Approximate values from a learned model (not calculations).

formula	symmetry	case	theory	energy to exchange two nearby atoms [eV]
Ti5GaSb2	I4/mcm	Sb and Ga on each other's sites, charge: 0	ML-r2SCAN+rVV10	1.17
Ho2Rh3Ga5	Ibam	Ga and Rh on each other's sites, charge: 0	ML-r2SCAN meta-GGA	1.15
Sb$_7$Te	P6/mmm	Sb/Te site exchange, charge: 0	ML-r2SCAN meta-GGA	-0.04
Y2TaRu5Si2	P4/mbm	Ru and Si on each other's sites, charge: 0	ML-r2SCAN meta-GGA	2.49